Estimates for ideal, clean interfaces

| formula | functional | work of separation [J/m²] |
|---|---|---|
| α-Tl(0001) with a cubic LaTe(100) overlayer | ML-estimated r²SCAN+rVV10 | 0.87 |